Estimated by a model fitted to DFT

1. Ir(100) on top of ThTe(111): estimated r2SCAN+rVV10 separation work 4.25 J m-2
2. LaCu₂(0001) on top of CaMg₂As₂(0001): estimated r2SCAN+rVV10 (remark: this method failed a lab check: work of separation) separation work 1.65 J m-2
3. La(111) in contact with Sr-terminated SrZrO₃(010): estimated r2SCAN+rVV10 (remark: this method failed a lab check: a work of adhesion's change between two substrates) ideal work of separation (W_sep) 1.3 J m-2
4. MgMoN₂(0001) on top of CoCr₂O₄(111): estimated r2SCAN+rVV10 separation work 1.88 J m-2
5. La(111) on ZnO(10−10) (wurtzite structure): estimated r2SCAN+rVV10 (remark: this method failed a lab check: a work of adhesion's change between two substrates) ideal work of separation (W_sep) 2.13 J m-2
6. I4/mcm W5Si3(100) on Pmc21 AlGaN2(110) [wurtzite (10-10)]: estimated r2SCAN+rVV10 (remark: this method failed a lab check: work of separation) separation work 1.9 J m-2
7. PrH₂(110) on top of PaAs(100): estimated r2SCAN+rVV10 separation work 1.45 J m-2
8. Pnma Ca3SiO(100) on F-43m CdTe(110): estimated r2SCAN+rVV10 separation work 1.28 J m-2
9. P4/nmm Ta2Se(001) on P42/mnm SnO2(100): estimated r2SCAN+rVV10 (remark: this method failed a lab check: work of separation) separation work 0.51 J m-2
10. C2/c LaNbO4(22-1) on Fm-3m K2O(111): estimated r2SCAN+rVV10 separation work 0.31 J m-2
11. Cu(111) on top of Ta(111): estimated r2SCAN+rVV10 separation work 3.56 J m-2
12. LuPd(110) on top of NbP(001): estimated r2SCAN+rVV10 separation work 3.47 J m-2
13. Sc(0001) in contact with corundum-type In₂O₃(011̄2): estimated r2SCAN+rVV10 (remark: this method failed a lab check: a work of adhesion's change between two substrates) ideal work of separation (W_sep) 5.57 J m-2
14. Pd₇Se₂(001) on top of SiO₂(001) (P4₃2₁2): estimated r2SCAN+rVV10 (remark: this method failed a lab check: work of separation) separation work 1.77 J m-2
15. P63/mmc Nb2GaC(0001) on Pnnm RuP2(101): estimated r2SCAN+rVV10 (remark: this method failed a lab check: work of separation) separation work 4.61 J m-2
16. Sr₂NBr(0001) on top of AgCuS(001): estimated r2SCAN+rVV10 separation work 1.05 J m-2
17. YPd₃(100) on top of BaS₃(100): estimated r2SCAN+rVV10 (remark: this method failed a lab check: work of separation) separation work 2.56 J m-2
18. SrH₂(001) on top of cubic ZnS(110): estimated r2SCAN+rVV10 separation work 0.73 J m-2
19. AlF₃(0001) on top of TeO₃(0001): estimated r2SCAN+rVV10 separation work 1.91 J m-2
20. NbP(001) on top of KNdTe₂(101̄4): estimated r2SCAN+rVV10 (remark: this method failed a lab check: work of separation) separation work 1.51 J m-2
21. BiSe₂(100) on top of ZnTe(100): estimated r2SCAN+rVV10 separation work 0.66 J m-2
22. NbB(001) on top of rhombohedral LaAlO₃(101̄4): estimated r2SCAN+rVV10 (remark: this method failed a lab check: work of separation) separation work 1.59 J m-2
23. TaC(100) on top of Ni₂Si(100): estimated r2SCAN+rVV10 separation work 3.57 J m-2
24. Cs(110) on top of Bi(0001): estimated r2SCAN+rVV10 separation work 0.55 J m-2
25. Lu(0001) on top of ZrCoBi(110): estimated r2SCAN+rVV10 (remark: this method failed a lab check: work of separation) separation work 2.84 J m-2
26. ZrSi₂(010) on top of SrSnO₃(010): estimated r2SCAN+rVV10 (remark: this method failed a lab check: work of separation) separation work 2.92 J m-2
27. Ti₂GaC(0001) on top of HfIr₃(111): estimated r2SCAN+rVV10 separation work 5.45 J m-2
28. W₂C(010) on top of body-centered cubic W(110): estimated r2SCAN+rVV10 separation work 5.76 J m-2
29. Nb₂GaC(0001) on top of NiAs(101̄1): estimated r2SCAN+rVV10 separation work 4.19 J m-2
30. Ca(001) in contact with β-gallia-type Ga₂O₃(010): estimated r2SCAN+rVV10 (remark: this method failed a lab check: a work of adhesion's change between two substrates) ideal work of separation (W_sep) 3.06 J m-2
31. ZrTe₃(001) on top of Ti₈C₅(011̄5): estimated r2SCAN+rVV10 separation work 1.77 J m-2
32. HfW₂(110) on top of HfB₂(0001): estimated r2SCAN+rVV10 separation work 5.97 J m-2